Estimated by a model fitted to DFT

Crystal & Case & Theory & Remark & (0/-2) CTL above the VBM [eV] \\
\hline
baddeleyite-type HfO$_{2}$ & nearest-neighbor $\mathrm{N_{i}}$–$\mathrm{N_{i}}$ pair & ML-predicted HSE06 hybrid DFT & shallow levels aren't counted & 3.18 \\